Estimated by a model fitted to DFT

With surrogate r2SCAN+rVV10, we obtain for CoAl (110)/CrB (010) a work of separation of 4.74 J/m².